LaGaO₃–Ba₀.₅Pb₀.₅Sn₀.₂₅Ti₀.₇₅O₃ heterointerface, coherently strained to (001)-oriented AgSbO₃ by an ML model of a dielectric-dependent hybrid+SOC (remark: this method failed a lab check) => barrier height for electrons going from LaGaO₃ to Ba₀.₅Pb₀.₅Sn₀.₂₅Ti₀.₇₅O₃ -2.21 eV
BaSn0.75Ti0.25O3/PbHfO3 on BaZr0.25Ti0.75O3(001) by an ML model of a dielectric-dependent hybrid+SOC (remark: this method failed a lab check) => barrier height for electrons going from BaSn₀.₇₅Ti₀.₂₅O₃ to PbHfO₃ -0.21 eV
NaTaO₃–NaSbO₃ heterointerface, coherently strained to (001)-oriented SrGeO₃ by an ML model of a dielectric-dependent hybrid+SOC (remark: this method failed a lab check) => barrier height for electrons going from NaTaO₃ to NaSbO₃ -1.16 eV
PbTiO₃–BaₓCa₁₋ₓZrO₃ (x = 0.5) heterointerface, coherently strained to (001)-oriented Ba₀.₅Ca₀.₅ZrO₃ by an ML model of a dielectric-dependent hybrid+SOC (remark: this method failed a lab check) => barrier height for electrons going from PbTiO₃ to Ba₀.₅Ca₀.₅ZrO₃ 1.83 eV
β-(InₓGa₁₋ₓ)₂O₃ (x = 0.125)–β-Al₁.₂₅In₀.₂₅Ga₀.₅O₃ heterointerface, coherently strained to (010)-oriented β-Ga₂O₃ by an ML model of a dielectric-dependent hybrid+SOC (remark: this method failed a lab check) => barrier height for electrons going from β-In₀.₂₅Ga₁.₇₅O₃ to β-Al₁.₂₅In₀.₂₅Ga₀.₅O₃ 0.98 eV
PbZrₓTi₁₋ₓO₃ (x = 0.75)–Ba₀.₅Pb₀.₅Zr₀.₇₅Hf₀.₂₅O₃ heterointerface, coherently strained to (001)-oriented PbZr₀.₅Sn₀.₅O₃ by an ML model of a dielectric-dependent hybrid+SOC (remark: this method failed a lab check) => barrier height for electrons going from PbZr₀.₇₅Ti₀.₂₅O₃ to Ba₀.₅Pb₀.₅Zr₀.₇₅Hf₀.₂₅O₃ 0.69 eV
BiSc0.25Al0.75O3/BiAlO3 heterojunction, pseudomorphic on NaNbO3(001) by an ML model of a dielectric-dependent hybrid+SOC (remark: this method failed a lab check) => barrier height for electrons going from BiAl₀.₇₅Sc₀.₂₅O₃ to BiAlO₃ -0.34 eV
SrSnO3/BiSc0.5Al0.5O3 heterojunction, pseudomorphic on BaZr0.5Sn0.5O3(001) by an ML model of a dielectric-dependent hybrid+SOC (remark: this method failed a lab check) => barrier height for electrons going from SrSnO₃ to BiAl₀.₅Sc₀.₅O₃ 0.27 eV
Sr0.5Ca0.5Hf0.5Sn0.5O3/LaGa0.25Sc0.75O3 on CaSnO3(001) by an ML model of a dielectric-dependent hybrid+SOC (remark: this method failed a lab check) => barrier height for electrons going from Sr₀.₅Ca₀.₅Hf₀.₅Sn₀.₅O₃ to LaGa₀.₂₅Sc₀.₇₅O₃ 0.28 eV
β-Al0.25In0.25Ga1.5O3/β-Al1.25In0.5Ga0.25O3 on β-Al0.5In0.5GaO3(−201) by an ML model of a dielectric-dependent hybrid+SOC (remark: this method failed a lab check) => barrier height for electrons going from β-Al₀.₂₅In₀.₂₅Ga₁.₅O₃ to β-Al₁.₂₅In₀.₅Ga₀.₂₅O₃ 0.57 eV
SrSnO₃–LaₓBi₁₋ₓScO₃ (x = 0.5) heterointerface, coherently strained to (001)-oriented SrTiO₃ by an ML model of a dielectric-dependent hybrid+SOC (remark: this method failed a lab check) => barrier height for electrons going from SrSnO₃ to La₀.₅Bi₀.₅ScO₃ 0.70 eV
La₀.₅Bi₀.₅Ga₀.₅Sc₀.₅O₃–BaₓCa₁₋ₓTiO₃ (x = 0.5) heterointerface, coherently strained to (001)-oriented SrZrO₃ by an ML model of a dielectric-dependent hybrid+SOC (remark: this method failed a lab check) => barrier height for electrons going from La₀.₅Bi₀.₅Ga₀.₅Sc₀.₅O₃ to Ba₀.₅Ca₀.₅TiO₃ -1.11 eV
β-In0.5Ga1.5O3/β-Al0.25Ga1.75O3 on β-Al0.25In0.25Ga1.5O3(−201) by an ML model of a dielectric-dependent hybrid+SOC (remark: this method failed a lab check) => barrier height for electrons going from β-In₀.₅Ga₁.₅O₃ to β-Al₀.₂₅Ga₁.₇₅O₃ 0.26 eV
β-(InₓGa₁₋ₓ)₂O₃ (x = 0.25)–β-(InₓGa₁₋ₓ)₂O₃ (x = 0.125) heterointerface, coherently strained to (2̄01)-oriented β-Al₀.₂₅In₀.₂₅Ga₁.₅O₃ by an ML model of a dielectric-dependent hybrid+SOC (remark: this method failed a lab check) => barrier height for electrons going from β-In₀.₅Ga₁.₅O₃ to β-In₀.₂₅Ga₁.₇₅O₃ 0.08 eV
CaₓPb₁₋ₓHfO₃ (x = 0.5)–PbSnO₃ heterointerface, coherently strained to (001)-oriented LaScO₃ by an ML model of a dielectric-dependent hybrid+SOC (remark: this method failed a lab check) => barrier height for electrons going from Ca₀.₅Pb₀.₅HfO₃ to PbSnO₃ -1.86 eV
BaSnO₃–AgTaO₃ heterointerface, coherently strained to (001)-oriented KTaO₃ by an ML model of a dielectric-dependent hybrid+SOC (remark: this method failed a lab check) => barrier height for electrons going from BaSnO₃ to AgTaO₃ 0.61 eV